# Predictions of a model fitted to DFT for known or invented materials (not simulated directly)

Crystal; Space group; Case; Method; Remark; Result
amorphous Sr48Ti26Zr22Ir4 oxide; -; -; ML-r²SCAN+rVV10; a learned potential made the glass; tensile modulus 78 GPa
glassy Hf0.77Si0.23O0.878N0.748; -; -; ML-r²SCAN+rVV10; a learned potential made the glass; tensile modulus 157 GPa
TiNb3Co8W4; I4/m; -; ML-DFT (r2SCAN); -; room-temperature resistivity 50 uOhm cm
Ba2CoO4; I4/mmm; -; ML-DFT (r2SCAN); -; modulus of rigidity 46.0 GPa
Li(110) on ScPO4(100) (zircon structure); -; -; ML-r²SCAN+rVV10; this method failed a lab check; work of separation 0.90 J/m2
cubic LaPt2(110)/tetragonal PbTiO3(100) contact; -; -; ML-r²SCAN+rVV10 with HSE06 band edges; this method failed a lab check; electron injection barrier 0.26 eV
LiCr4GaO8; Pmn21; -; ML-r²SCAN+U, with PBEsol+U's ε∞; -; εs 10.6
AlAs0.5625Sb0.4375/Hg0.375Mg0.625S0.8125Te0.1875 on InP(001); -; -; ML-HSE06 with spin–orbit coupling; this method failed a lab check; VBO (AlAs0.5625Sb0.4375 − Hg0.375Mg0.625S0.8125Te0.1875) 1.00 eV
Al0.75In0.25P/Ga0.5625Al0.4375As interface on GaAs(001); -; -; ML-HSE06 with spin–orbit coupling; this method failed a lab check; VBO (In0.25Al0.75P − Al0.4375Ga0.5625As) -0.60 eV
NaNbO3/NaSb0.75Ta0.25O3 interface on LSAT(001); -; -; an ML model of a dielectric-dependent hybrid with spin–orbit coupling; this method failed a lab check; VBO (NaNbO3 − NaTa0.25Sb0.75O3) 0.61 eV
AlN(0001)/ScPd interface; -; -; ML-DFT (r2SCAN); -; interfacial energy per unit area (γ_int) 1.52 J/m2
Sc3CoAg2; Cmmm; -; ML-DFT (r2SCAN); -; estimated energy gap 0.00 eV
BL SrBi2O4; -; -; ML-r²SCAN+rVV10; this method failed a lab check; work of separation 0.353 J/m2
In2TcO5; C2/c; -; ML-DFT (r2SCAN); -; bulk modulus B 182 GPa
In2AlP3; I-4m2; at 300 K; ML-r²SCAN+rVV10; -; phonon thermal conductivity of the isotopically pure crystal 35 W/mK
In3TeN3; R-3; -; ML-hybrid DFT (HSE06); -; estimated energy gap 0.18 eV